Machine-learning estimates, not calculations

## zinc-blende CdTe, Se on Te's site next to Ti on Cd's site
surrogate HSE06 results
remark: shallow levels aren't counted
+1/0 level, VBM-referenced: 0.75 eV

## theta-Al2O3, Mg substituting for Al beside an In atom occupying an Al site
surrogate HSE06 results
remark: shallow levels aren't counted
energy of the +1/0 transition above the valence band top: 0.18 eV

## hexagonal La2O3, Sn_La-V_O complex
ML-HSE06 results
remark: shallow levels aren't counted
ε(-2/-3) above the valence band maximum: 4.61 eV

## monoclinic ZrO2, As_Zr-La_Zr pair
ML-estimated HSE06 results
remark: shallow levels aren't counted
transition level above valence band (+2/+1): 0.27 eV

## beta-Ga2O3, 1NN complex of an extra F atom between lattice sites with the S-on-O substitution
ML-predicted HSE06 results
remark: shallow levels aren't counted
+1/-1 ionization level above the VBM: 2.38 eV

## Hf0.5Zr0.5O2 in hafnia's polar orthorhombic form, with Hf and Zr in alternate (001) planes, La substituting for Zr directly beside the Ag_Zr substitutional defect
ML-HSE06 results
remark: shallow levels aren't counted
ε(+1/0) above the valence band maximum: 0.54 eV

## alpha-quartz SiO2, phosphorus at a silicon site beside iron substituting for silicon
estimated HSE06 results
remark: shallow levels aren't counted
transition level above valence band (0/-2): 6.72 eV

## wurtzite ZnO, nearest-neighbor pair of interstitial nickel and a magnesium atom occupying a zinc site
estimated HSE06 results
remark: shallow levels aren't counted
E(+1/0) − E_VBM: 2.26 eV